Estimated by a model fitted to DFT

{"compound": "Ir(100) [Fm-3m]/TbVO4(110) [I41/amd]", "method": "surrogate r2SCAN+rVV10", "remark": "this method failed a lab check: work of separation", "work of separation [J/m²]": 1.4}
{"compound": "CsS(010) [Immm]/Ca2AsI(0001) [R-3m]", "method": "surrogate r2SCAN+rVV10", "work of separation [J/m²]": 0.2}
{"compound": "IrSi(011) [Pnma]/SrCl2(111) [Fm-3m]", "method": "surrogate r2SCAN+rVV10", "remark": "this method failed a lab check: work of separation", "work of separation [J/m²]": 0.4}
{"compound": "HfN(100) [Fm-3m]/Au(100) [Fm-3m]", "method": "surrogate r2SCAN+rVV10", "work of separation [J/m²]": 2.5}
{"compound": "ZrS2(0001) [P-3m1]/SiC(111)B [F-43m]", "method": "surrogate r2SCAN+rVV10", "work of separation [J/m²]": 0.8}
{"compound": "W(110) [Pm-3n]/Ni3Se2(01-12) [R32]", "method": "surrogate r2SCAN+rVV10", "work of separation [J/m²]": 3.7}
{"compound": "FeCo(110) [Pm-3m]/BaAgSb(11-20) [P63/mmc]", "method": "surrogate r2SCAN+rVV10", "remark": "this method failed a lab check: work of separation", "work of separation [J/m²]": 1.9}
{"compound": "CoAl(110) [Pm-3m]/In2O3(110) [Ia-3]", "method": "surrogate r2SCAN+rVV10", "remark": "this method failed a lab check: work of separation", "work of separation [J/m²]": 2.3}
{"compound": "Bi(0001) on HfC(110) (rock salt structure)", "method": "surrogate r2SCAN+rVV10", "remark": "this method has passed no lab check, and failed one on pairs that react", "work of separation [J/m²]": 1.8}
{"compound": "P4mm BaTiO3(110) on Pnma Sr2Sn(100)", "method": "surrogate r2SCAN+rVV10", "work of separation [J/m²]": 1}
{"compound": "Ni3Sn4(001) [C2/m]/Pt(111) [Fm-3m]", "method": "surrogate r2SCAN+rVV10", "work of separation [J/m²]": 3.4}
{"compound": "VTc(110) [Pm-3m]/BiNbO4(100) [Pnna]", "method": "surrogate r2SCAN+rVV10", "remark": "this method failed a lab check: work of separation", "work of separation [J/m²]": 2.4}
{"compound": "Y2C(0001) [R-3m]/BaAg2(112) [Imma]", "method": "surrogate r2SCAN+rVV10", "work of separation [J/m²]": 1.6}
{"compound": "YPt2(100) [Fd-3m]/Nb2AlC(0001) [P63/mmc]", "method": "surrogate r2SCAN+rVV10", "work of separation [J/m²]": 4.3}
{"compound": "Pm-3m Ti3AlN(110) on P4/mmm NbIr(100)", "method": "surrogate r2SCAN+rVV10", "work of separation [J/m²]": 5.7}
{"compound": "Zr(10-11) [P63/mmc]/Rb2Se(111) [Fm-3m]", "method": "surrogate r2SCAN+rVV10", "remark": "this method failed a lab check: work of separation", "work of separation [J/m²]": 0.6}
{"compound": "P63/mcm Zr5Si3(0001) on P6/mmm YGa2(11-20)", "method": "surrogate r2SCAN+rVV10", "work of separation [J/m²]": 2.9}
{"compound": "MnAl(001) [P4/mmm]/V3B2(110) [P4/mbm]", "method": "surrogate r2SCAN+rVV10", "work of separation [J/m²]": 5.2}
{"compound": "AuSn(10-11) [P63/mmc]/ZrRu(100) [Pm-3m]", "method": "surrogate r2SCAN+rVV10", "work of separation [J/m²]": 3.3}
{"compound": "P63/mmc Sm(0001) on P-62m Pd2Si(11-21)", "method": "surrogate r2SCAN+rVV10", "work of separation [J/m²]": 3}
{"compound": "YH2(111) [Fm-3m]/CaAgAs(0001) [P-62m]", "method": "surrogate r2SCAN+rVV10", "remark": "this method failed a lab check: work of separation", "work of separation [J/m²]": 0.7}
{"compound": "SrHfO3(010) [Pnma]/BaWO4(001) [I41/a]", "method": "surrogate r2SCAN+rVV10", "work of separation [J/m²]": 1.5}
{"compound": "TiN(100) [Fm-3m]/Mn2Au(001) [I4/mmm]", "method": "surrogate r2SCAN+rVV10", "work of separation [J/m²]": 2.2}
{"compound": "Fm-3m ScS(100) on Pca21 HfO2(100)", "method": "surrogate r2SCAN+rVV10", "remark": "this method failed a lab check: work of separation", "work of separation [J/m²]": 1.7}